# Properties predicted by machine learning for known or invented materials (not simulated directly)

At the ML-r2SCAN level, SrLaCuN2 (P-1) shows a mh of 1.39 mₑ. According to ML-r2SCAN+rVV10, Ga6Tl3SBr17 (C2/c, #15) has a mh of 6.8 mₑ.